Estimated by a model fitted to DFT

polar orthorhombic hafnium(IV) oxide in Pca2₁, no. 29, nitrogen–manganese complex (N_O–Mnᵢ) | ML-predicted HSE06 (remark: shallow levels aren't counted) | transition level above valence band (-3/-4) 5.85 eV